Estimates for ideal, clean interfaces

{"compound": "cubic YMg(110) on top of TiSi₂(021) [Cmcm]", "method": "ML-r2SCAN+rVV10", "W_sep [J m⁻²]": 2.7}